Estimated by a model fitted to DFT

According to ML-predicted r2SCAN+rVV10, LaH2(110) covered by Pt3Si(11-1) has a work of separation of 2.76 J/m2.

At the ML-predicted r2SCAN+rVV10 level, the K(110)/B2O3(01−11) interface (remark: this method failed a lab check: a work of adhesion's change between two substrates) shows a work of separation of 0.53 J/m2.

At the ML-predicted r2SCAN+rVV10 level, Nb5Te4(110) covered by Pt(110) shows a work of separation of 2.48 J/m2.

At the ML-predicted r2SCAN+rVV10 level, Fm-3m LaBi(100) on P-3m1 SnSe2(0001) (remark: this method failed a lab check: work of separation) shows a work of separation of 0.87 J/m2.